All results below come from a machine-learned surrogate that estimates what the named method would give; none is a calculation or measurement. Some random noise has been added.

With the ML-predicted HSE06 functional, the defect-defect binding energy for the 1NN complex of one Sr atom in place of a host Zn atom with a vacancy left by a missing Se atom in ZnSe (remark: all defects neutral) works out to 1.7 eV.
The binding energy (drop in energy from two distant neutral defects to one neutral pair) for a single Cl interstitial with one Bi atom in place of a host F atom as its nearest neighbour in fluorite CaF2, according to ML-predicted HSE06, is 4.6 eV.
For Nb at a site normally held by Ga in the first coordination shell of interstitial Zr in zinc-blende GaAs, ML-predicted HSE06 gives the defect binding energy (pair and separate parts all uncharged, positive means bound) as 1.62 eV.
As for one La atom in place of a host Sn atom and the Sn monovacancy on neighbouring sites in SnO2 (P42/mnm), the pair binding strength (energy by which the neutral pair lies below its separate neutral constituents) with ML-predicted HSE06 comes out at about -0.20 eV.
The pairing energy (isolated neutral defects minus neutral pair, positive if bound) obtained with ML-predicted HSE06 for the nearest-neighbour pair of an extra Zr atom between lattice sites and the H-on-Se substitution in zinc-blende ZnSe is about 2.4 eV.
Using ML-predicted HSE06, we find that the complex binding energy (sum of the two neutral formation energies minus that of the neutral pair) for interstitial S with a single Ag interstitial as its nearest neighbour in GaN (P63mc) is about 2.15 eV.
The predicted neutral-state binding energy for In substituting for Ti as a nearest neighbour of an extra vanadium atom between lattice sites in SrTiO3, using ML-predicted HSE06, is 3.15 eV.
Property: pair dissociation energy (energy needed to split the neutral pair into isolated neutral defects); system: the C_S substitutional defect and the Ti adatom in adjacent positions in the monolayer MoS2 lattice; ML-predicted HSE06 value: about 3.2 eV.
For the binding energy (neutral pair relative to its separate neutral parts, positive if bound) of an interstitial Zn atom and Sr on the Zn sublattice side by side in ZnO (P63mc), ML-predicted HSE06 yields 0.3 eV.
